Estimates for ideal, clean interfaces

We ran ML-estimated r²SCAN+rVV10 on ZnS (110) [F-43m] on a BaSrTi2O6 (110) [I4mm] [perovskite (100)] substrate and found that its work of separation is 0.58 J/m². We ran ML-estimated r²SCAN+rVV10 on I41/amd Sn(110) on P63/mmc Ti(10-10) and found that its work of separation is 3.11 J/m². When HfN (100) [Fm-3m] on a HfRu (110) [Pm-3m] substrate is calculated with ML-estimated r²SCAN+rVV10, the work of separation is 3.29 J/m². When the interface between Ir (001) and B-ended ZrB2 (0001) is calculated with ML-estimated r²SCAN+rVV10 (remark: this method has passed no lab check, and failed one on pairs that react), the work of separation is 5.49 J/m². We ran ML-estimated r²SCAN+rVV10 on Ni3C (10-14) [R-3c] on a SnTe (100) [Fm-3m] substrate (remark: this method failed a lab check: work of separation) and found that its work of separation is 2.46 J/m². We ran ML-estimated r²SCAN+rVV10 on SrCaSi (001) [Pnma] on a NaBr (100) [Fm-3m] substrate and found that its work of separation is 0.5 J/m². We ran ML-estimated r²SCAN+rVV10 on Rh2P (110) [Fm-3m] on an InSb (100) [F-43m] substrate (remark: this method failed a lab check: work of separation) and found that its work of separation is 1.74 J/m². We ran ML-estimated r²SCAN+rVV10 on ZrH2 (112) [I4/mmm] on a CsPbCl3 (110) [Pm-3m] substrate (remark: this method failed a lab check: work of separation) and found that its work of separation is 1.03 J/m². We ran ML-estimated r²SCAN+rVV10 on Pm-3m NbO(100) on I4/mmm SrGa4(112) and found that its work of separation is 2.9 J/m². When SiTe2 (10-10) [P-3m1] on a MgTi2O5 (001) [Cmcm] substrate is calculated with ML-estimated r²SCAN+rVV10 (remark: this method failed a lab check: work of separation), the work of separation is 0.27 J/m². We ran ML-estimated r²SCAN+rVV10 on P63/mcm Sc5Ge3(0001) on P63/mmc Ta3AlC2(0001) and found that its work of separation is 3.65 J/m². When InGaAs2 (100) [P-4m2] [zincblende (110)] on a SnSe (010) [Cmcm] substrate is calculated with ML-estimated r²SCAN+rVV10, the work of separation is 0.42 J/m². When PdAs2 (100) [Pa-3] on a ZrS3 (001) [P21/m] substrate is calculated with ML-estimated r²SCAN+rVV10 (remark: this method failed a lab check: work of separation), the work of separation is 0.3 J/m². When the interface between Ga (010) and TaSi2 (10−11) is calculated with ML-estimated r²SCAN+rVV10 (remark: this method has passed no lab check, and failed one on pairs that react), the work of separation is 2.35 J/m². When Sr3SiO (100) [Pnma] on a CsS (101) [Immm] substrate is calculated with ML-estimated r²SCAN+rVV10, the work of separation is 0.75 J/m². We ran ML-estimated r²SCAN+rVV10 on SrPd2 (110) [Fd-3m] on an ErMg (110) [Pm-3m] substrate and found that its work of separation is 2.89 J/m². When P21/m Ir4Si5(001) on Pnma PdGe(011) is calculated with ML-estimated r²SCAN+rVV10, the work of separation is 2.86 J/m². We ran ML-estimated r²SCAN+rVV10 on I4/m Ta4N5(100) on P21/c ZrO2(11-1) (remark: this method failed a lab check: work of separation) and found that its work of separation is 2.18 J/m². We ran ML-estimated r²SCAN+rVV10 on I4/mmm Sr4P2O(001) on Fd-3m La2Sn2O7(100) and found that its work of separation is 2.58 J/m². When NbPd3 (101) [I4/mmm] on a LaMg3 (111) [Fm-3m] substrate is calculated with ML-estimated r²SCAN+rVV10, the work of separation is 3.52 J/m². We ran ML-estimated r²SCAN+rVV10 on PtSe2 (0001) [P-3m1] on a SrN2O6 (111) [Pa-3] substrate (remark: this method failed a lab check: work of separation) and found that its work of separation is 0.21 J/m². When P63/mmc Ti2AlC(0001) on Pnma LaGaO3(100) is calculated with ML-estimated r²SCAN+rVV10 (remark: this method failed a lab check: work of separation), the work of separation is 3.4 J/m². When Hf3Te2 (001) [I4/mmm] on a KZnF3 (100) [Pm-3m] substrate is calculated with ML-estimated r²SCAN+rVV10 (remark: this method failed a lab check: work of separation), the work of separation is 0.43 J/m². When Ag2MoO4 (111) [Fd-3m] on a ZrSe2 (0001) [P-3m1] substrate is calculated with ML-estimated r²SCAN+rVV10, the work of separation is 0.52 J/m².